Values estimated by a neural network for materials that may not exist (not calculations)

With ML-r2SCAN and r2SCAN+rVV10, we obtain for LiNd(SO4)2 in P-1 an ε∞ of 2.80. Calculations on B2CS in Pmc21 with ML-r2SCAN yield an ε∞ of 7.50. Calculations on Ba5Sb2O2 in P-31m with ML-r2SCAN yield a r2SCAN-calculated ε_inf of 7.24. With ML-HSE06, we obtain for Ca7(CN2)3F8 in R-3m an ε∞ of 2.57. Calculations on Zr2Ir3AlGe in R3m with ML-HSE06 yield an ε∞ of 19.1. Calculations on CaLu2O4 in Pnma with ML-r2SCAN0 yield an ε∞ of 3.58. Calculations on CuTiO3 in Cc with ML-HSE06 yield an ε∞ of 5.46. Calculations on LiSc2(OH)6I in P6_3/mcm with ML-r2SCAN and r2SCAN+rVV10 yield an ε∞ of 3.20. Calculations on Gd4V4O11 in Pm with ML-HSE06 yield an ε∞ of 5.90. Calculations on HfCO4 in I4_1/amd with ML-HSE06 yield an ε∞ of 3.60. With ML-r2SCANh, we obtain for Li4Be3Ge2N6 in C2/m an ε∞ of 4.32. Calculations on CsLiInGa2S4 in P21/m with ML-r2SCAN and r2SCAN+rVV10 yield an ε∞ of 5.04. With ML-HSE06, we obtain for magnetoplumbite-type CaAl12O19 an ε∞ of 2.98. With ML-r2SCAN, we obtain for Ag2HgSiTeS3 in Cm a r2SCAN-calculated ε_inf of 7.95. With ML-HSE06, we obtain for Li12MgSc2Mn5O20 in C2/m an ε∞ of 4.30. Calculations on HfSc7In7Se9S7 in P1 with ML-r2SCAN yield a r2SCAN-calculated ε_inf of 9.5. Calculations on Rb5CuP2 in R-3m with ML-HSE06 yield an ε∞ of 5.10. Calculations on Li2SiOS2 in Cmc21 with ML-r2SCAN yield a r2SCAN-calculated ε_inf of 3.48. Calculations on Li4MgAlAs3 in Cm with ML-r2SCAN yield a r2SCAN-calculated ε_inf of 7.39. Calculations on BaC2O4·2H2O in P2_1/c with ML-HSE06, on the structure from r2SCAN yield an ε∞ (HSE06) of 2.49. With ML-r2SCAN, we obtain for K2TlInO4 in I-4 a r2SCAN-calculated ε_inf of 3.80. With ML-HSE06, we obtain for Sc3GaF12 in P4/ncc an ε∞ of 2.19. With ML-HSE06, we obtain for EuGdCl2O2 in P-3 an ε∞ of 3.89. With ML-r2SCAN, we obtain for AlAg2C3O6 in P4_2/n a r2SCAN-calculated ε_inf of 3.31.